Surrogate-model predictions

{"compound": "tetragonal Ta2Ni(211) on a cubic ScPtSb(110) substrate", "method": "estimated r2SCAN+rVV10", "remark": "this method failed a lab check: work of separation", "work of interfacial separation [J/m^2]": 3.1}
{"compound": "hexagonal Zn(0001) on a rhombohedral PdCoO2(01-12) substrate", "method": "estimated r2SCAN+rVV10", "work of interfacial separation [J/m^2]": 1.5}
{"compound": "C-terminated Ti3AlC(111)/Ca(001) interface", "method": "estimated r2SCAN+rVV10", "remark": "this method has passed no lab check, and failed one on pairs that react", "work of separation (WoS) [J/m^2]": 2.3}
{"compound": "tetragonal Hf2Si(211) on an InSe(0001) [P63/mmc] substrate", "method": "estimated r2SCAN+rVV10", "remark": "this method failed a lab check: work of separation", "work of interfacial separation [J/m^2]": 1.4}
{"compound": "cubic Pb(100) on an orthorhombic TiP2S6(110) substrate", "method": "estimated r2SCAN+rVV10", "remark": "this method failed a lab check: work of separation", "work of interfacial separation [J/m^2]": 0.4}
{"compound": "Fd-3m Ti2C(110) on R-3m KNdS2(10-14)", "method": "estimated r2SCAN+rVV10", "remark": "this method failed a lab check: work of separation", "work of interfacial separation [J/m^2]": 1.6}
{"compound": "cubic Fe(111) on a rhombohedral MgPSe3(0001) substrate", "method": "estimated r2SCAN+rVV10", "remark": "this method failed a lab check: work of separation", "work of interfacial separation [J/m^2]": 2.1}
{"compound": "P4/mmm CoPt(101) on Pm-3m HoTl(100)", "method": "estimated r2SCAN+rVV10", "work of interfacial separation [J/m^2]": 3.9}
{"compound": "cubic TmTl(110) on a cubic TmMg(100) substrate", "method": "estimated r2SCAN+rVV10", "work of interfacial separation [J/m^2]": 2.1}
{"compound": "I41md TaAs(103) on P63/mmc YSF(0001)", "method": "estimated r2SCAN+rVV10", "remark": "this method failed a lab check: work of separation", "work of interfacial separation [J/m^2]": 0.6}
{"compound": "Pm-3m LaCd(100) on I4/mcm TiSb2(101)", "method": "estimated r2SCAN+rVV10", "work of interfacial separation [J/m^2]": 2.2}
{"compound": "cubic Si(100) on a cubic SrSe(100) substrate", "method": "estimated r2SCAN+rVV10", "work of interfacial separation [J/m^2]": 0.6}
{"compound": "cubic ScRh3(100) on an orthorhombic CsPbBr3(010) substrate", "method": "estimated r2SCAN+rVV10", "remark": "this method failed a lab check: work of separation", "work of interfacial separation [J/m^2]": 1.4}
{"compound": "hexagonal PtSn(10-11) on a cubic YZn(100) substrate", "method": "estimated r2SCAN+rVV10", "work of interfacial separation [J/m^2]": 3.7}
{"compound": "cubic YSe(100) on a cubic BaSnO3(100) substrate", "method": "estimated r2SCAN+rVV10", "remark": "this method failed a lab check: work of separation", "work of interfacial separation [J/m^2]": 3.5}
{"compound": "ReB2(11−20)/Cu(111) interface", "method": "estimated r2SCAN+rVV10", "remark": "this method has passed no lab check, and failed one on pairs that react", "work of separation (WoS) [J/m^2]": 3.9}